# Approximate values from a learned model for real and hypothetical materials (not first-principles results)

Within ML-DFT (r2SCAN), BiTaSb metallic glass (atomic ratio Bi:Ta:Sb = 71:11:18) (remark: a learned potential made the glass) is found to have a zero-frequency dielectric constant of 32.7.

a-La23.2Si9.9Sc4.9O62 was studied in ML-DFT (r2SCAN) (remark: a learned potential made the glass), where its zero-frequency dielectric constant equals 19.1.

a-B–La–Al–Si–O–N (15.9 at.% B, 13.7 at.% La, 8 at.% Al, 6.6 at.% Si, 27.9 at.% O and 27.9 at.% N) was studied in ML-DFT (r2SCAN) (remark: a learned potential made the glass), where its zero-frequency dielectric constant equals 13.9.

Within ML-DFT (r2SCAN), a-Ge14.6In13.9Si7.1O64.3 (remark: a learned potential made the glass) is found to have a zero-frequency dielectric constant of 9.7.